Rough figures, taken from calculations and perturbed at random

compound, space group, case, functional, migration enthalpy (in all three dimensions) [eV]
CdTe, F-43m, "interstitial tin diffusion, zinc-blende, charge +2", approximate r2SCAN, 0.82